Machine-learning estimates (not calculations):

At the ML-r2SCAN+rVV10 with HSE06 band edges level, ML α-In2Se3 (tetrahedral In down) in contact with Pd(100) (remark: this method failed a lab check) shows an electron Schottky barrier of 0.42 eV. According to ML-r2SCAN+rVV10 with HSE06 band edges, Ba(110) on top of fluorite-structured SrF2(111) has an electron Schottky barrier of 1.20 eV.